At the ML-r²SCAN level, a TiGe₂/AlP(110) stack shows an areal energy density of the interface of 1.1 J/m².